Properties predicted by machine learning for materials that may not exist (not calculations)

- NaTi$_{2}$Al$_{6}$Ga$_{2}$N$_{11}$ [Immm], (112) face: ML-r2SCAN valence band maximum below the vacuum level 4.58 eV
- Zr$_{3}$O$_{3}$N$_{2}$ [Cmcm], (010) face: ML-r2SCAN valence band maximum below the vacuum level 5.94 eV
- Cr$_{12}$Si$_{6}$O$_{27}$Br$_{4}$F$_{2}$ [C2], (001) face: ML-r2SCAN+U+rVV10 valence band maximum below the vacuum level 6.98 eV
- CaVO$_{3}$ [P$\bar{1}$], (001) face: ML-r2SCAN+U valence band maximum below the vacuum level 3.07 eV
- BaReO4Cl [Pmn21], (110) surface: ML-r2SCAN valence band maximum below the vacuum level 7.54 eV
- RuSnI$_{6}$ [R$\bar{3}$], (10$\bar{1}$4) face: ML-r2SCAN+rVV10 valence band maximum below the vacuum level 5.69 eV
- GdBiS$_{3}$ [P1], (100) face: ML-r2SCAN+rVV10 valence band maximum below the vacuum level 5.59 eV
- CsCaCrF$_{6}$ [Imma], (121) face: ML-r2SCAN+U valence band maximum below the vacuum level 5.74 eV
- PtHfTiO$_{6}$ [P312], (0001) face: ML-r2SCAN valence band maximum below the vacuum level 7.45 eV
- Cs1 F2 Fr1 [P4/mmm], (1 0 1) surface plane: ML-r2SCAN valence band maximum below the vacuum level 5.09 eV
- As1 Na1 O7 P2 [P1], (1 0 1) surface plane: ML-r2SCAN valence band maximum below the vacuum level 7.35 eV
- SiHfSe$_{3}$ [R$\bar{3}$], (0001) face: ML-r2SCAN+rVV10 valence band maximum below the vacuum level 5.72 eV
- MnNiGeMo$_{5}$O$_{16}$ [P2$_{1}$], (100) face: ML-r2SCAN+U+rVV10 valence band maximum below the vacuum level 6.28 eV
- Tl$_{3}$SbSe$_{3}$ [P2$_{1}$3], (100) face: ML-r2SCAN+rVV10 valence band maximum below the vacuum level 4.82 eV
- NbOI$_{2}$Cl [Cmce], (100) face: ML-r2SCAN+rVV10 valence band maximum below the vacuum level 6.20 eV
- La2Mg2Te5 [R-3m], (01-12) surface: ML-r2SCAN+rVV10 valence band maximum below the vacuum level 5.16 eV